crystal	functional	remark	ideal work of separation [J/m²]
La(001)/NaCl(110) (rock salt structure) interface	ML-r2SCAN+rVV10	this method failed a lab check	0.60
CuPd(110)/LiGaO₂(010) (β-NaFeO2 structure) interface	ML-r2SCAN+rVV10	this method failed a lab check	1.38
Pt(111)/Al₂SiO₅(101) (andalusite structure) interface	ML-r2SCAN+rVV10	this method failed a lab check	0.83
RuAl(110)/GaN(11−20) (wurtzite structure) interface	ML-r2SCAN+rVV10	this method failed a lab check	2.30